ML estimates for materials that may not exist (not simulated directly).

When a-SiTeS (atomic ratio Si:Te:S = 12:27:61) is calculated with ML-r2SCAN+D3 (remark: a learned potential made the glass), the ΔEf is -0.2 eV atom⁻¹.
When the Al_{Sn} defect in tetragonal Cd2SnSiP4 (space group No. 82) is calculated with ML-r2SCAN with HSE06 band edges (remark: further charges may be stable), the (0/−1) defect level above the top of the valence band is 0.0 eV.
When NbRuSb(110) (F-43m) grown on MgTe(10-10) (P63mc) is calculated with ML-r2SCAN+rVV10 (remark: this method failed a lab check), the W_sep is 1.2 J/m².
When a (01-18)-oriented surface of rhombohedral Zr2SbAs (space group No. 160) is calculated with ML-DFT (r2SCAN), the vacuum work function is 3.8 eV.